{"formula": "CsK3Po2I12", "sg": "Pccm", "xc": "ML-r2SCAN+rVV10 shifted to the HSE06 gap", "birefringence at long wavelengths": 0.084}